Estimates from a network trained on simulations for known or invented materials (not simulated directly)

ML-r²SCAN+rVV10 run on C14H17As5 (space group P-1) finished: effective hole mass = 4.6 m_0
ML-r²SCAN+rVV10 run on Sr18Sb9As2P (space group P2_1/c) finished: effective hole mass = 1.91 m_0